Estimated by a model fitted to DFT

With ML-predicted r²SCAN+rVV10, we obtain for a Fm-3m ThSe(100)/P-6m2 InSe(0001) junction (remark: this method failed a lab check: work of separation) an ideal work of separation of 0.45 J/m2.
Calculations on an Ag(001)/MgTiO₃(0001) stack with ML-predicted r²SCAN+rVV10 (remark: this method failed a lab check: a work of adhesion's change between two substrates) yield an ideal work of separation of 0.73 J/m2.
With ML-predicted r²SCAN+rVV10, we obtain for R-3m MoB2(10-14) on P63/mmc Re(0001) an ideal work of separation of 4.41 J/m2.
With ML-predicted r²SCAN+rVV10, we obtain for Pnma CoB(110) on Pbca PdSe2(001) (remark: this method failed a lab check: work of separation) an ideal work of separation of 1.57 J/m2.